Rough figures, taken from calculations and perturbed at random

The H interstitial complexed with the H interstitial in anatase (titanium dioxide) was studied in approximate DFT-HSE06, where its binding energy (E_F at the CBM, isolated defects minus complex) equals 0.22 eV.
Within approximate DFT-HSE06, a N-for-O substitution complexed with the H interstitial in alpha-alumina is found to have a double donor level (2+/+) above E_v of 0.83 eV.
A Be-for-Ga substitution complexed with a Se-for-As substitution in gallium arsenide was studied in approximate DFT-HSE06, where its binding energy (E_F at the CBM, isolated defects minus complex) equals 0.24 eV.
An As-for-Ge substitution complexed with a N-for-O substitution in rutile germanium dioxide [#136] was studied in approximate DFT-HSE06 (remark: As_Ge–N_O(+4) has rearranged away from the named sites; As_Ge–N_O(+4) may not be converged), where its transition level (4+/+) above E_v equals 0.22 eV.
A Sn-for-Hf substitution complexed with the O vacancy in monoclinic hafnium oxide was studied in approximate DFT-HSE06, where its binding energy (Fermi level at the host's own trapped hole's level, isolated defects minus complex) equals 0.65 eV.
Within approximate DFT-HSE06, a Cl-for-C substitution complexed with a P-for-Si substitution in 4H-silicon carbide [#186] is found to have a donor level (+/0) above E_v of 2.63 eV.
Within approximate DFT-r2SCAN, F migration by the vacancy mechanism in ZnO [P63mc] (wurtzite, on O's site, paired with a vacancy of O, charge +1) is found to have a migration barrier within the (0 0 1) plane of 2.42 eV.
A B-for-Mg substitution complexed with the O vacancy in magnesium oxide was studied in approximate DFT-HSE06 (remark: B_Mg–v_O can rearrange into a lower defect), where its binding energy (B_Mg× + V_O× → (B_Mg-V_O)×, isolated defects minus complex) equals 0.71 eV.
A C substitutional complexed with a Zn substitutional in silicon was studied in approximate DFT-HSE06, where its binding energy (C_Si× + Zn_Si× → (C_Si-Zn_Si)×, isolated defects minus complex) equals 0.51 eV.
Within approximate DFT-HSE06, the F interstitial complexed with the H interstitial in bixbyite indium oxide [#206] (remark: F_i can rearrange into a lower defect) is found to have a binding energy (Fᵢ′ + Hᵢ• → (Fᵢ-Hᵢ)×, isolated defects minus complex) of 0.88 eV.
An Y-for-Al substitution complexed with the N vacancy in aluminum nitride was studied in approximate DFT-HSE06, where its binding energy (neutral defects, isolated defects minus complex) equals 1.01 eV.
Al on Si's site next to N on O's site in alpha-quartz SiO2 [P3221] was studied in approximate DFT-HSE06, where its donor level (+/0) above E_v equals 1.77 eV.
Within approximate DFT-HSE06, a Ga-for-Hf substitution complexed with a La-for-Zr substitution in monoclinic ordered Hf₀.₅Zr₀.₅O₂ [#7] (chemically ordered alloy) (remark: some electrons of Ga_Hf–La_Zr(-4) may be the host's own; the host may rearrange around Ga_Hf–La_Zr(-4); some electrons of Ga_Hf(-3) may be the host's own; the host may rearrange around Ga_Hf(-3)) is found to have a binding energy (Ga_Hf′′′ + La_Zr′ → (Ga_Hf-La_Zr)′′′′, isolated defects minus complex) of -0.11 eV.
Within approximate DFT-HSE06, La on Hf's site in HfSiO4 [I41/amd] is found to have an acceptor level (0/−) above E_v of 0.55 eV.
A C-for-N substitution complexed with a Si-for-B substitution in hexagonal boron nitride was studied in approximate DFT-HSE06 (remark: C_N–Si_B(-2) may not be converged), where its binding energy (C_N′ + Si_B′ → (C_N-Si_B)′′, isolated defects minus complex) equals -0.14 eV.
Ni interstitial migration in aluminum arsenide (charge state 0) was studied in approximate DFT-r2SCAN, where its migration barrier for 3D percolation equals 0.5 eV.
Within approximate DFT-HSE06, a C-for-Si substitution complexed with a Hf-for-Si substitution in β-silicon nitride is found to have a binding energy (neutral defects, isolated defects minus complex) of 0.44 eV.
Within approximate DFT-HSE06, a Si-for-Ga substitution complexed with the In vacancy in CuAu-I ordered In₀.₅Ga₀.₅As [#115] (chemically ordered alloy) (remark: Si_Ga–v_In(-2) can rearrange into a lower defect; Si_Ga–v_In can rearrange into a lower defect; v_In can rearrange into a lower defect) is found to have a binding energy (E_F at the CBM, isolated defects minus complex) of 0.57 eV.
Within approximate DFT-r2SCAN, C migration by the interstitial mechanism in SnO [P4/nmm] (tetragonal, charge -2) (remark: In r2SCAN a form with the displaced host atom further from the guest, or the host further rearranged, lies up to 0.8 eV below the lowest compact form) is found to have a migration barrier within the (0 0 1) plane of 1.18 eV.
Within approximate DFT-r2SCAN, Zr interstitial migration in bixbyite scandium oxide (charge state +4) is found to have a migration barrier for 3D percolation of 3.23 eV.
Na interstitial migration in gallium antimonide (charge state +1) was studied in approximate DFT-r2SCAN, where its migration barrier for 3D percolation equals 0.83 eV.
A Ti-for-Zr substitution in monoclinic zirconia [#14] was studied in approximate DFT-HSE06, where its donor level (+/0) above E_v equals 0.53 eV.
Within approximate DFT-HSE06, Cl on S's site next to Na on Zn's site in zinc-blende ZnS [F-43m] is found to have a binding energy (E_F at midgap, isolated defects minus complex) of 1.27 eV.
Within approximate DFT-HSE06, a Fe-for-Ga substitution complexed with the Li interstitial in β-gallium oxide [#12] is found to have a binding energy (E_F at the CBM, isolated defects minus complex) of 0.71 eV.
Si on Ga's site next to Te on P's site in zinc-blende GaP [F-43m] was studied in approximate DFT-HSE06, where its binding energy (Si_Ga• + Te_P• → (Si_Ga-Te_P)••, isolated defects minus complex) equals -0.42 eV.
Within approximate DFT-HSE06, Ni interstitial migration in zircon-type ZrSiO₄ (charge state 0) is found to have a migration barrier height along [0 0 1] of 0.14 eV.
Within approximate DFT-r2SCAN, Sn interstitial migration in rhombohedral lanthanum aluminate (charge state 0) (remark: r2SCAN's barrier changed by -0.60 eV from the smaller supercell to the larger, so it may not be converged in the cell's size) is found to have a migration barrier for 3D percolation of 2.23 eV.
Within approximate DFT-HSE06, a F-for-O substitution complexed with a Sn-for-In substitution in monoclinic IGZO [#10] (chemically ordered alloy) is found to have a binding energy (neutral defects, isolated defects minus complex) of -1 eV.
Within approximate DFT-HSE06, a Nb-for-Sn substitution complexed with the Sn vacancy in rutile tin dioxide (remark: the host may rearrange around Nb_Sn–v_Sn(0); Nb_Sn–v_Sn can rearrange into a lower defect; v_Sn(0) can rearrange into a lower defect; the host may rearrange around v_Sn(0); v_Sn can rearrange into a lower defect) is found to have a binding energy (E_F at midgap, isolated defects minus complex) of 1.96 eV.
Within approximate DFT-HSE06, the H interstitial complexed with the H interstitial in zinc selenide is found to have a transition level (2+/0) above E_v of -0.08 eV.
An Ag-for-Cd substitution complexed with a P-for-Te substitution in cadmium telluride was studied in approximate DFT-HSE06 (remark: the host may rearrange around P_Te(+1)), where its binding energy (E_F at the VBM, isolated defects minus complex) equals 0.9 eV.
Within approximate DFT-r2SCAN, diffusion of Zn-site Be via Zn vacancies in zinc telluride (charge state -2) is found to have a migration barrier for 3D percolation of 1.39 eV.